{"compound": "amorphous W–Sr–Ga–O–N (22.6 at.% W, 8.2 at.% Sr, 5 at.% Ga, 25.7 at.% O and 38.5 at.% N)", "method": "ML-r²SCAN+rVV10", "remark": "a learned potential made the glass", "dens. [g/cm³]": 7.2}
{"compound": "amorphous GeSiSe (atomic ratio Ge:Si:Se = 18:24:58)", "method": "ML-r²SCAN+rVV10", "remark": "a learned potential made the glass", "dens. [g/cm³]": 3.7}
{"compound": "amorphous Pb–Hf–Nb–O (26.6 at.% Pb, 11.2 at.% Hf, 3.7 at.% Nb and 58.4 at.% O)", "method": "ML-r²SCAN+rVV10", "remark": "a learned potential made the glass", "dens. [g/cm³]": 8.2}
{"compound": "HfFeCu glass (atomic ratio Hf:Fe:Cu = 56:25:19)", "method": "ML-r²SCAN", "remark": "a learned potential made the glass", "dens. [g/cm³]": 12.4}
{"compound": "amorphous SrSbTe (atomic ratio Sr:Sb:Te = 26:30:44)", "method": "ML-r²SCAN+rVV10", "remark": "a learned potential made the glass", "dens. [g/cm³]": 5.4}
{"compound": "amorphous ZrPTeSe (atomic ratio Zr:P:Te:Se = 39:14:29:18)", "method": "ML-r²SCAN+rVV10", "remark": "a learned potential made the glass", "dens. [g/cm³]": 5.5}
{"compound": "amorphous Zr–Mg–O (27 at.% Zr, 9.5 at.% Mg and 63.5 at.% O)", "method": "ML-r²SCAN+rVV10", "remark": "a learned potential made the glass", "dens. [g/cm³]": 5.0}
{"compound": "amorphous Zn–Ge–Si–O (21 at.% Zn, 12.9 at.% Ge, 6.5 at.% Si and 59.7 at.% O)", "method": "ML-r²SCAN+rVV10", "remark": "a learned potential made the glass", "dens. [g/cm³]": 4.5}